ML estimates for real and hypothetical materials (not calculations)

With ML-r2SCAN meta-GGA, we obtain for orthorhombic Mg14Be7Sn3N18 [Pbcn, No. 60] a distance to the next valence band of 0.002 eV. Calculations on cubic B7AlAs8 [F-43m, No. 216] with ML-r2SCAN meta-GGA yield a distance to the next valence band of 0.000 eV. With ML-r²SCAN+rVV10, we obtain for orthorhombic CdC10Rh2H8Br2 [Cmmm, No. 65] a distance to the next valence band of 0.146 eV. With ML-r2SCAN meta-GGA, we obtain for cubic Cs6NiF8 [Fm-3m, No. 225] a distance to the next valence band of 0.000 eV. With ML-r2SCAN meta-GGA, we obtain for monoclinic K2AgBiO6 [C2/m, No. 12] a distance to the next valence band of 0.155 eV. Calculations on cubic Ba2AuAs [Fm-3m, No. 225] with ML-r²SCAN+rVV10 yield a distance to the next valence band of 0.731 eV. With ML-r2SCAN meta-GGA, we obtain for RbKPbF6 [P-31c] a distance to the next valence band of 0.000 eV. Calculations on tetragonal SrSe3 [P-421m, No. 113] with ML-r2SCAN meta-GGA yield a distance to the next valence band of 0.001 eV.